Compound & Method & Valence offset (film less substrate) [eV] \\
\hline
Cmcm BaCu4S3(011) on I-42d CuInSe2(110) & ML-r²SCAN+rVV10 with HSE06 band edges & 0.24 \\